{"compound": "monolayer HfS2/Al (111) interface", "method": "ML-r²SCAN+rVV10", "rigid work of separation [J/m²]": 0.51}
{"compound": "monolayer InSe on Ca2N", "method": "ML-r²SCAN+rVV10", "rigid work of separation [J/m²]": 2.38}
{"compound": "monolayer ZrS3/Ti2CCl2 interface", "method": "ML-r²SCAN+rVV10", "rigid work of separation [J/m²]": 0.28}
{"compound": "monolayer Sb2Te3/Sb (01-12) interface", "method": "ML-r²SCAN+rVV10", "rigid work of separation [J/m²]": 0.37}
{"compound": "monolayer ZrS2/Ni (100) interface", "method": "ML-r²SCAN+rVV10", "rigid work of separation [J/m²]": 2.08}
{"compound": "monolayer BiOCl/RhTe2 interface", "method": "ML-r²SCAN+rVV10", "rigid work of separation [J/m²]": 0.23}
{"compound": "monolayer MoSSe (Se side down) on Rh(111)", "method": "ML-r²SCAN+rVV10", "rigid work of separation [J/m²]": 1.40}
{"compound": "monolayer PtSe2/Rh (111) interface", "method": "ML-r²SCAN+rVV10", "rigid work of separation [J/m²]": 1.84}
{"compound": "monolayer HfSe2 on Mg(10-10)", "method": "ML-r²SCAN+rVV10", "rigid work of separation [J/m²]": 0.64}
{"compound": "monolayer ZrSe2 on TiN(100)", "method": "ML-r²SCAN+rVV10", "rigid work of separation [J/m²]": 1.00}
{"compound": "monolayer TiS3/Os (0001) interface", "method": "ML-r²SCAN+rVV10", "rigid work of separation [J/m²]": 2.99}
{"compound": "monolayer SnO/Pt3Sn (111) interface", "method": "ML-r²SCAN+rVV10", "rigid work of separation [J/m²]": 1.92}
{"compound": "monolayer MoSSe (S side down)/Pb (100) interface", "method": "ML-r²SCAN+rVV10", "rigid work of separation [J/m²]": 0.42}
{"compound": "monolayer BiOBr/As (01-12) interface", "method": "ML-r²SCAN+rVV10", "rigid work of separation [J/m²]": 0.27}
{"compound": "monolayer SnSe2/Rh (111) interface", "method": "ML-r²SCAN+rVV10", "rigid work of separation [J/m²]": 3.25}
{"compound": "monolayer MoSi2N4/Td-MoTe2 interface", "method": "ML-r²SCAN+rVV10", "rigid work of separation [J/m²]": 0.27}